# Surrogate-model predictions for materials that may not exist

With ML-r²SCAN+rVV10, we obtain for Bi2Pb (space group P6/mmm) a bare plasma frequency ωpl of 8.14 eV.

Calculations on Rb(NH3)2Br (space group C2/c) with ML-r2SCAN meta-GGA yield a r2SCAN high-frequency relative permittivity of 2.47.